Estimated by a model fitted to DFT

4H-SiC [P63mc], Ga on C's site next to Ta on Si's site; ML-estimated HSE06; binding energy, neutral complex from neutral partners 2.32 eV
monoclinic ZrO2 [P21/c], complex of a single Na interstitial and Mg on the Zr sublattice at nearest-neighbour separation; ML-predicted HSE06; binding energy (positive if they attract) (Fermi level at the conduction band's bottom) 0.91 eV
sapphire (Al2O3), one P atom in place of a host O atom adjacent to an interstitial Be atom; ML-HSE06 (remark: shallow levels aren't counted); transition level above valence band (+3/+2) 1.89 eV
SiGe, ordered as zinc blende (the real alloy is random), complex of Pt on the Ge site and a V_Ge vacancy; surrogate HSE06; complex binding energy with E_F at the valence band's top 0.92 eV
bulk 2H-WSe2, 1NN complex of Ag on the W sublattice with a single Ca atom replacing W; surrogate HSE06; complex binding energy, Ag_W(-1) + Ca_W(-2) → Ag_W–Ca_W(-3) 0.24 eV
2H-WS2 [P63/mmc], Zr-on-W substitution paired with one Cl atom in place of a host S atom at nearest-neighbour distance; ML-estimated HSE06; charge-conserving binding energy for Cl_S(+1) + Zr_W(-1) → Cl_S–Zr_W(0) 1.1 eV
hafnon, HfSiO4, Al on the Si site paired with an As_Hf substitution; surrogate HSE06 (remark: shallow levels aren't counted); (0/-2) level measured from the valence band maximum 4.06 eV
alpha-Ge, Te on the Ge sublattice as a nearest neighbour of the Be_i defect; estimated HSE06; fixed-charge binding energy (q = +2) 0.56 eV